formula	symmetry	case	theory	remark	result
monoclinic tetrafluorobenzoquinone	P21/c	boron on the carbon site	an ML model of the study of a defect (r²SCAN+rVV10, against HSE06's band edges)	further charges may be stable	defect's formation energy in mid-gap, under the growth that favours it 2.99 eV
Pd2As on diamond(110)	-	-	ML-r²SCAN with HSE06 band edges	this method failed a lab check	electron barrier 4.04 eV
monoclinic Cr2ZrGeSe6	C2	Zr_Ge + Ge_Zr antisite pair, charge: 0	ML-r²SCAN	-	energy to exchange two nearby atoms 0.32 eV
In0.4375Al0.5625As0.875P0.125/In0.25Al0.5Ga0.25P heterojunction on GaAs(001)	-	-	ML-HSE06+SOC	this method failed a lab check	electron barrier from the first layer into the second -0.20 eV
Ba2Sc2Te5	Cmc21	Sc and Ba on each other's sites, charge: 0	ML-r²SCAN	-	energy to exchange two nearby atoms 1.89 eV
Zr3Ta6TiMo2C12	I4/mmm	-	ML-r²SCAN	-	shear modulus 209 GPa
monoclinic Ir2Pt4Si5	P21/m	-	ML-r²SCAN	-	energy of formation -0.73 eV/atom
orthorhombic SrGeBiI	P212121	-	ML-r²SCAN+rVV10	-	energy of formation -0.89 eV/atom
monolayer PtSe2 on Re(10-10)	-	-	ML-r²SCAN+rVV10 with HSE06 band edges	this method failed a lab check	electron barrier 1.52 eV
MgV4Cu3O14	P-3	-	ML-r²SCAN+rVV10	-	shear modulus 41.5 GPa
monoclinic Rb8RuMo6O24(151)	C2/m	from the bulk band edges	ML-HSE06	-	ionization energy 5.73 eV
orthorhombic InZr2SiN5	Pbcn	neutral missing nitrogen atom, N-rich regime	ML-r²SCAN	-	defect formation energy 2.44 eV
monoclinic strontium titanium trioxide(100)	C2/m	-	ML-RPBE	-	adsorption energy of O by RPBE 2.67 eV
Fm-3m KCl(100) on P63/mmc WS2(0001)	-	-	ML-r²SCAN+rVV10	this method failed a lab check	work of separation 0.23 J/m²
orthorhombic SrZr2In	Pnma	-	ML-r²SCAN	-	energy of formation -0.16 eV/atom
BaAg2SnSeS3	P1	-	ML-r²SCAN and r²SCAN+rVV10	-	static permittivity 12.2